| Crystal | Symmetry | Case | Functional | Remark | Result |
|---|---|---|---|---|---|
| film of Pt(111) on XeF4(10-2) | - | - | ML-r²SCAN+rVV10 | this method failed a lab check | interface separation energy 1.30 J/m^2 |
| film of HfPdSn(100) on LaPb3(100) | - | - | ML-r²SCAN+rVV10 | this method failed a lab check | interface separation energy 2.02 J/m^2 |
| K2Na2CdP2 | #166 | - | ML-r²SCAN and r²SCAN+rVV10 | - | εs 8.3 |
| Sc7FeO12 | #15 | migration of the oxygen vacancy, ion charge: -2, path: the easiest | ML-r²SCAN on a learned potential's paths | - | migration energy 1.11 eV |